hexagonal LaGaC$_6$ (P6/mmm), (10$\bar{1}$3) surface | ML-DFT (r2SCAN) | work function: 3.1 eV
amorphous Se21As12S67 | ML-r²SCAN+D3 (remark: a learned potential made the glass) | estimated gap without tail states: 2.1 eV
LuSi/β-Ga$_2$O$_3$ ($\bar{2}$01) | ML-r²SCAN with HSE06 band edges (remark: this method failed a lab check) | electron barrier: -0.3 eV
As solute in Pt at 400 K | ML-DFT (r2SCAN) | free energy of segregation to grain boundaries: -0.8 eV
cubic Ba$_2$MgPoO$_6$ (Fm$\bar{3}$m), neutral O vacancy defect (Vac$_{\mathrm{O}}$), O-rich | ML-r²SCAN+U | defect formation energy: 1.8 eV
CaSnO3 (R32), Ca on Sn's site, in the growth that favours it most | ML-r²SCAN with HSE06 band edges (remark: further charges may be stable) | formation energy with Fermi level in mid gap: 2.8 eV
tetragonal Sr$_4$HfCu$_2$BiO$_{12}$ (P4/mmm) | ML-DFT (r2SCAN) | energy of formation: -2.2 eV/atom
tetragonal Na$_3$NiO$_2$ (P4$_1$2$_1$2) | ML-hybrid DFT (HSE06) | estimated band gap: 2.9 eV
amorphous niobium titanium oxynitride (Ti/(Nb+Ti) = 0.28, N/(N+O) = 0.22) | ML-r²SCAN+rVV10 (remark: a learned potential made the glass) | density: 4.7 g/cm³
Cs2MgCu7Br11 (I-42m), (100) surface | ML-DFT (r2SCAN) | surface energy: 0.1 J/m2
triclinic C$_8$H$_{16}$Cl$_2$N$_2$OPtSe (P$\bar{1}$) | ML-r²SCAN+rVV10 | estimated band gap: 3.0 eV
rhombohedral Ta$_2$Re$_2$C$_3$ (R$\bar{3}$m) | ML-DFT (r2SCAN) | energy of formation: -0.3 eV/atom